Among its properties, S0.9Se0.1O2 has an ML-estimated shear modulus of 10 GPa.